## Ni2CrO5 (I41/amd)
ML-r2SCAN+U shifted to the HSE06 gap results
optical birefringence at 589 nm: 0.26

## RhSbCl₆ (P1, triclinic)
ML-r2SCAN shifted to the HSE06 gap + spin-orbit coupling results
optical birefringence at 589 nm: 0.181

## CaCeMgZnSe₅ (Cmc2₁, orthorhombic)
ML-r2SCAN+rVV10 shifted to the HSE06 gap results
optical birefringence at 589 nm: 0.28

## S₁₂H₁₁N₃O (P2₁, monoclinic)
ML-r2SCAN+rVV10 shifted to the HSE06 gap results
optical birefringence at 589 nm: 0.210

## ordered AgCd₀.₅Zn₁.₅GaSe₄ (P1, triclinic)
ML-r2SCAN shifted to the HSE06 gap results
optical birefringence at 589 nm: 0.030

## K₂Sc₃TaSi₆O₂₁ (C2/m, monoclinic)
ML-r2SCAN shifted to the HSE06 gap results
optical birefringence at 589 nm: 0.056

## HfScFeSO4 (C2/c)
ML-r2SCAN shifted to the HSE06 gap results
optical birefringence at 589 nm: 0.42

## LaY3H8F4 (R-3m)
ML-r2SCAN+rVV10 shifted to the HSE06 gap results
optical birefringence at 589 nm: 0.194